Machine-learning estimates for possibly hypothetical materials.

ML-DFT-r2SCAN predicts that amorphous SiO2/HfO2 with a mixed-oxide dipole layer (75% Li, 25% Ga) (remark: a learned potential made the glass; this method failed a lab check; the HfO2 is largely crystalline) has a Vth shift of -0.702 V.

ML-DFT-HSE06 predicts that K8OS3 (Pm-3m, No. 221) has an estimated energy gap of 2.90 eV.